Crystal & Space group & System & Functional & Remark & Result \\
\hline
Na4NH & I41/a & - & ML-r2SCAN meta-GGA & - & electronic permittivity 4.24 \\
Pd$_{3}$B in contact with SiGe(001) & - & - & ML-r2SCAN meta-GGA & - & interface energy -0.21 J/m² \\
rhombohedral Mo13 S16 Ti1 & R$\bar{3}$, #148 & - & ML-r2SCAN meta-GGA & - & predicted band gap 0.00 eV \\
amorphous Hf53La43Ir4 oxide & - & - & ML-r2SCAN+rVV10 & a learned potential made the glass & density 7.92 g/cm³ \\
Al2SiO5 & Pnma & Cr on Al's site & ML-r2SCAN with HSE06 band edges & further charges may be stable & transition level above valence band (+1/0) 2.01 eV \\
ScBiAs2O8 & I41md & - & ML-r2SCAN meta-GGA & - & electronic permittivity 4.27 \\
Al$_{2}$O$_{3}$ with a crystalline Ta$_{3}$ScCo$_{4}$ overlayer & - & - & ML-r2SCAN meta-GGA & a learned potential made the glass; this method failed a lab check & effective work function 3.86 eV \\
AlAsSb (18.75% Sb)/InAlAs (25% In) heterojunction on a (110) In$_{0.3125}$Al$_{0.6875}$As substrate & - & - & ML-HSE06 + spin-orbit coupling & this method failed a lab check & electron barrier from the first layer into the second 0.11 eV \\
(2 1 1)-oriented cubic Br6 Rb2 Te1 surface & Fm$\bar{3}$m, #225 & from the bulk band edges & ML-r2SCAN+rVV10 & - & ionization energy 6.34 eV \\
orthorhombic O18 P5 Sc2 Te1 & Pnma, #62 & - & ML-r2SCAN+U+rVV10 & - & predicted band gap 0.31 eV \\
amorphous Zn88Ga12 oxide & - & - & ML-r2SCAN+rVV10 & a learned potential made the glass & density 5.44 g/cm³ \\
ScGe on In2AsP(110) & - & - & ML-r2SCAN meta-GGA & - & interface energy -0.19 J/m² \\
(1 1 0)-oriented tetragonal Rb1 Se4 Tl3 surface & P4/mcc, #124 & - & ML-r2SCAN+rVV10 & - & ionization energy 4.06 eV \\
MgBeSeS & P63mc & interstitial Be, in the growth that favours it most & ML-r2SCAN with HSE06 band edges & further charges may be stable & formation energy with Fermi level in mid gap 2.08 eV \\
SrBiBTe4 & P21/m & - & ML-r2SCAN+rVV10 & - & mean electron mass 0.42 m_e \\
orthorhombic B4 Ni3 Rh1 & Pmm2, #25 & - & ML-r2SCAN meta-GGA & - & plasma frequency 4.31 eV \\